Machine-learning estimates for possibly hypothetical materials:

* Fe(110) on Ga2O3(010) (β-gallia structure): ML-r2SCAN+rVV10 (remark: this method failed a lab check) work of separation W<sub>sep</sub> 2.67 J/m2
* hexagonal Ca<sub>2</sub>P<sub>2</sub>Zn [P6<sub>3</sub>/mmc, no. 194], (20-21) surface plane, from the bulk band edges: ML-HSE06 hybrid DFT ionization potential (IP) 3.47 eV
* rhombohedral As<sub>12</sub>Co<sub>2</sub>CuNi [R3m, no. 160]: ML-r2SCAN meta-GGA compression modulus 106 GPa
* monoclinic Cr<sub>2</sub>O<sub>7</sub>S<sub>2</sub> [Cm, no. 8]: ML-r2SCAN meta-GGA ε<sub>∞</sub> 3.48